Machine-learning estimates, not calculations

formula & space group & case & functional & remark & result \\
\hline
monoclinic HfO2 & P21/c & Br on O's site next to Sn on Hf's site & ML-predicted HSE & shallow levels aren't counted & (3+/+) transition level above the valence band 0.68 eV \\
hexagonal GaN & - & pair made of Be in an interstitial position and a native Ga interstitial & ML-predicted HSE & shallow levels aren't counted & (2+/+) double donor level above the valence band 2.59 eV \\
β-CSi & - & pair made of a Be dopant on a Si site and a S dopant on a Si site & surrogate HSE & shallow levels aren't counted & (+/0) donor level above the valence band 0.37 eV \\
β-Ga2O3 & - & pair made of a C dopant on an O site and a native O interstitial & ML-HSE & shallow levels aren't counted & (0/2-) transition level above the valence band 3.79 eV \\
alpha-quartz O2Si & - & pair made of a Cd dopant on a Si site and vanadium in an interstitial position & ML-estimated HSE & shallow levels aren't counted & (+/0) donor level above the valence band 2.93 eV \\